crystal	space group	method	mean electron mass [m_e]
Al7NaO2N6	P2/m	ML-r²SCAN	0.41
C18H15AgN4O4	P-1	ML-r²SCAN+rVV10	6.4
BaZn2P2O8	P21/c	ML-r²SCAN	0.51
Ca7Pd3O12	C2	ML-r²SCAN	5.5